{"compound": "AlPd6Pt", "space_group": "Pm-3", "method": "ML-r2SCAN", "density of electronic states at ε_F [per eV per atom]": 1.07}
{"compound": "Ca5CuAg4", "space_group": "P4/mmm", "method": "ML-r2SCAN", "density of electronic states at ε_F [per eV per atom]": 0.79}
{"compound": "NiRuTa", "space_group": "Cm", "method": "ML-r2SCAN", "density of electronic states at ε_F [per eV per atom]": 0.593}
{"compound": "Ca2Au2Sc3", "space_group": "Pmma", "method": "ML-r2SCAN", "density of electronic states at ε_F [per eV per atom]": 0.74}
{"compound": "Y3Lu3Te2S4", "space_group": "Imm2", "method": "ML-r2SCAN+rVV10", "density of electronic states at ε_F [per eV per atom]": 0.322}
{"compound": "Sr2Pd3GaSn4", "space_group": "P-4m2", "method": "ML-r2SCAN", "density of electronic states at ε_F [per eV per atom]": 0.404}
{"compound": "Y3Au7", "space_group": "C2/m", "method": "ML-r2SCAN", "density of electronic states at ε_F [per eV per atom]": 0.400}
{"compound": "Cu5Ge2Si", "space_group": "I4/mmm", "method": "ML-r2SCAN", "density of electronic states at ε_F [per eV per atom]": 0.284}
{"compound": "Mo3PdTa", "space_group": "C2/m", "method": "ML-r2SCAN", "density of electronic states at ε_F [per eV per atom]": 0.627}
{"compound": "AuP3Zr2", "space_group": "P-4m2", "method": "ML-r2SCAN", "density of electronic states at ε_F [per eV per atom]": 0.309}
{"compound": "CuMn10Nd2", "space_group": "I4/mmm", "method": "ML-r2SCAN", "density of electronic states at ε_F [per eV per atom]": 0.581}
{"compound": "ErMn6Sn6", "space_group": "P6/mmm", "method": "ML-r2SCAN", "density of electronic states at ε_F [per eV per atom]": 0.542}
{"compound": "Gd2S3Sr", "space_group": "Immm", "method": "ML-r2SCAN", "density of electronic states at ε_F [per eV per atom]": 0.367}
{"compound": "Ag2LaSc", "space_group": "Fmm2", "method": "ML-r2SCAN", "density of electronic states at ε_F [per eV per atom]": 0.78}
{"compound": "RePd6Sn", "space_group": "P4/mmm", "method": "ML-r2SCAN", "density of electronic states at ε_F [per eV per atom]": 0.582}
{"compound": "Ba2SrY3Ga2Ag3", "space_group": "C2/m", "method": "ML-r2SCAN", "density of electronic states at ε_F [per eV per atom]": 0.673}
{"compound": "Ni3Sc2Zn", "space_group": "P6_3/mmc", "method": "ML-r2SCAN", "density of electronic states at ε_F [per eV per atom]": 0.602}
{"compound": "Fe3Pt14SnSr2", "space_group": "P1", "method": "ML-r2SCAN", "density of electronic states at ε_F [per eV per atom]": 0.559}
{"compound": "YPd4HgCd", "space_group": "Cmmm", "method": "ML-r2SCAN", "density of electronic states at ε_F [per eV per atom]": 0.314}
{"compound": "PtZn4Ga", "space_group": "Imma", "method": "ML-r2SCAN", "density of electronic states at ε_F [per eV per atom]": 0.245}
{"compound": "PdPt2Sc4", "space_group": "R-3m", "method": "ML-r2SCAN", "density of electronic states at ε_F [per eV per atom]": 0.544}
{"compound": "CuSmTi", "space_group": "P-62m", "method": "ML-r2SCAN", "density of electronic states at ε_F [per eV per atom]": 0.85}
{"compound": "Ga3Hf3Nb2", "space_group": "P6_3/mcm", "method": "ML-r2SCAN", "density of electronic states at ε_F [per eV per atom]": 0.382}
{"compound": "Al2La5Mg2", "space_group": "Cmce", "method": "ML-r2SCAN", "density of electronic states at ε_F [per eV per atom]": 1.01}
{"compound": "ScCo8", "space_group": "I4/mmm", "method": "ML-r2SCAN", "density of electronic states at ε_F [per eV per atom]": 0.621}
{"compound": "In3PtZn", "space_group": "Cmmm", "method": "ML-r2SCAN", "density of electronic states at ε_F [per eV per atom]": 0.327}
{"compound": "Hf2ZrAl9", "space_group": "P4/mmm", "method": "ML-r2SCAN", "density of electronic states at ε_F [per eV per atom]": 0.379}
{"compound": "TiCoZn11", "space_group": "C2/m", "method": "ML-r2SCAN", "density of electronic states at ε_F [per eV per atom]": 0.348}
{"compound": "CoIr5Se", "space_group": "P4/mmm", "method": "ML-r2SCAN", "density of electronic states at ε_F [per eV per atom]": 0.703}
{"compound": "Eu2ErNi4O8", "space_group": "Cmmm", "method": "ML-r2SCAN", "density of electronic states at ε_F [per eV per atom]": 0.581}
{"compound": "Au4BiSe2Sr", "space_group": "P4/nmm", "method": "ML-r2SCAN", "density of electronic states at ε_F [per eV per atom]": 0.238}
{"compound": "Y3Pd12Al", "space_group": "P4/mmm", "method": "ML-r2SCAN", "density of electronic states at ε_F [per eV per atom]": 0.532}